# Learned estimates of DFT results for real and hypothetical materials

ML-r2SCAN+rVV10 with HSE06 band edges predicts that interstitial Ag (Agᵢ) in silver niobium telluride (Ag₃NbTe₄) (P4̄3m) (remark: further charges may be stable) has a (1+/0) thermodynamic transition level above the valence band edge of 1.1 eV.